ML estimates for real and hypothetical materials (not calculations)

| Compound | Method | Remark | Result |
|---|---|---|---|
| amorphous SiAsSb (atomic ratio Si:As:Sb = 52:35:13) | ML-r2SCAN+D3 | a learned potential made the glass | predicted bandgap without tail states 1.47 eV |
| amorphous Ta–Si–Y–O (16 at.% Ta, 11.3 at.% Si, 4.1 at.% Y and 68.7 at.% O) | ML-r²SCAN | a learned potential made the glass | predicted Eg (with band tails) 3.87 eV |
| amorphous GeSbSeS (atomic ratio Ge:Sb:Se:S = 42:9:26:23) | ML-HSE06 | a learned potential made the glass | predicted bandgap without tail states 1.83 eV |
| amorphous Si65Al35 oxynitride with 40% N | ML-r²SCAN | a learned potential made the glass | predicted Eg (with band tails) 3.57 eV |
| amorphous La–Si–Sc–O (22.5 at.% La, 12.7 at.% Si, 2.2 at.% Sc and 62.5 at.% O) | ML-HSE06 | a learned potential made the glass | predicted Eg (with band tails) 5.46 eV |
| amorphous Ge–Mg–Ti–O–N (24 at.% Ge, 12.4 at.% Mg, 3.6 at.% Ti, 45 at.% O and 15 at.% N) | ML-HSE06 | a learned potential made the glass | predicted Eg (with band tails) 3.58 eV |
| amorphous AsSeS (atomic ratio As:Se:S = 26:16:58) | ML-r2SCAN+D3 | a learned potential made the glass | predicted bandgap without tail states 1.97 eV |
| amorphous GeAsSeS (atomic ratio Ge:As:Se:S = 35:7:48:10) | ML-HSE06 | a learned potential made the glass | predicted bandgap without tail states 2.11 eV |
| amorphous GaSiAsSe (atomic ratio Ga:Si:As:Se = 9:7:26:58) | ML-r2SCAN+D3 | a learned potential made the glass | predicted bandgap without tail states 1.70 eV |
| amorphous Al–Sr–Ge–O (30 at.% Al, 8.2 at.% Sr, 2.9 at.% Ge and 58.9 at.% O) | ML-r²SCAN | a learned potential made the glass | predicted Eg (with band tails) 3.94 eV |
| amorphous GaSbSeS (atomic ratio Ga:Sb:Se:S = 5:4:81:10) | ML-r2SCAN+D3 | a learned potential made the glass | predicted bandgap without tail states 1.42 eV |
| amorphous Ta–Si–Sc–O–N (17.7 at.% Ta, 8.8 at.% Si, 7.5 at.% Sc, 52.2 at.% O and 13.9 at.% N) | ML-HSE06 | a learned potential made the glass | predicted Eg (with band tails) 3.78 eV |
| amorphous La–Si–Ti–O (18.6 at.% La, 14.9 at.% Si, 2.9 at.% Ti and 63.6 at.% O) | ML-r²SCAN | a learned potential made the glass | predicted Eg (with band tails) 3.87 eV |
| amorphous GaSbTe (atomic ratio Ga:Sb:Te = 3:18:79) | ML-HSE06 | a learned potential made the glass | predicted bandgap without tail states 1.10 eV |
| amorphous GeSbTeS (atomic ratio Ge:Sb:Te:S = 8:19:61:12) | ML-r2SCAN+D3 | a learned potential made the glass | predicted bandgap without tail states 1.01 eV |
| amorphous Ge20Sb17Se63 | ML-r2SCAN+D3 | a learned potential made the glass | predicted bandgap without tail states 1.72 eV |